Estimated by a model fitted to DFT

4H-SiC, complex of an extra Li atom between lattice sites and the Si vacancy at nearest-neighbour separation / ML-HSE06 / binding energy of the pair in charge state -3: 4.67 eV
monoclinic HfO2 [P21/c], zirconium at a hafnium site beside a Nb_Hf substitution / surrogate HSE06 (remark: shallow levels aren't counted) / thermodynamic +1/0 level above the valence band: 3.75 eV
Nb, Ga(Nb) diffusing via V(Nb), bcc / ML-predicted r2SCAN / activation energy for migration: 0.99 eV
wurtzite GaN [P63mc], Mo occupying one Ga site immediately neighbouring interstitial Ga / surrogate HSE06 / binding energy (positive if they attract) (Fermi level at mid-gap): 0.55 eV
diamond cubic Si, Se on Si's site next to interstitial Mn / ML-HSE06 (remark: shallow levels aren't counted) / energy of the +1/0 transition above the valence band top: 1.05 eV
α-Al2O3, interstitial Ni atom in the first coordination shell of the Li interstitial / ML-estimated HSE06 (remark: shallow levels aren't counted) / energy of the 0/-1 transition below the conduction band bottom: 0.64 eV
hafnon (HfSiO4), interstitial C and substitutional Cu on the Si site on neighbouring sites / surrogate HSE06 / binding energy (positive if they attract) (Cu_Si(-2) + C_i(+2) → Cu_Si–C_i(0)): 4.02 eV
α-quartz SiO2, Be on the Si site beside Al in place of one Si atom / surrogate HSE06 (remark: shallow levels aren't counted) / transition level below conduction band (-1/-2): 4.58 eV